In place of calculations or measurements, all entries below give a machine-learned model's estimate of what the named method would yield. Some random noise has been added.

Surrogate r2SCAN predicts the energy of segregation (dopant at the optimal interface site minus dopant in the semiconductor) for RuZn3 (relaxed from COD 7007706) on Si(001) with B at a site normally held by Si at the interface (remark: an idealized interface) to be -1.1 eV.
The surrogate r2SCAN data give the dopant segregation energy (positive if the dopant prefers the semiconductor interior to every interface site) for Al substituting for Si at the interface between Sc5Si3 and Si(111) (remark: an idealized interface) as -0.78 eV.
Turning to a single Co interstitial at the plane of contact between amorphous Ba0.8La0.2O1.1 and Si(001) (remark: an idealized interface; a learned potential made the glass), the surrogate r2SCAN interface segregation energy amounts to -0.7 eV.
Result for the S interstitial at the interface of SiGe(001) with an overlayer of TiSi (FeB type) (remark: an idealized interface), surrogate r2SCAN level, interface segregation energy: -2.1 eV.
Next is substitutional Ga at the interface between Sn and Ge(111) (remark: an idealized interface), where surrogate r2SCAN puts the interface segregation energy (lowest-energy interface site minus semiconductor bulk site) at -0.45 eV.
We consider one Ti atom in an interstitial position in the interfacial region of PtGa2/Si(111) (remark: an idealized interface), for which the surrogate r2SCAN interfacial dopant segregation energy is -1.36 eV.
Surrogate r2SCAN predicts the segregation energy (final minus initial energy as the dopant leaves the semiconductor interior for the best interface site) for the H_i defect placed at the IrSi-on-Si(110) interface (remark: an idealized interface) to be -1.5 eV.
Next is an interface between V (bcc) and SiGe(110) containing an interstitial Cr atom (remark: an idealized interface), where surrogate r2SCAN puts the segregation energy (dopant energy at the best interface site minus that inside the semiconductor) at -2.6 eV.
Here the minimum segregation energy (interface minus semiconductor interior, at the most favourable site) for a single Si atom replacing Ge where GdSi2 (ThSi2 type) meets Ge(111) (remark: an idealized interface) is given by surrogate r2SCAN as about 0.0 eV.
